Estimates from a network trained on simulations for materials that may not exist.

We ran ML-r2SCAN on the Ge–Ni exchange defect in Cr1 Ge2 Ni9 in P4/mmm (charge: 0) and found that its close anti-site pair energy is 0.8 eV.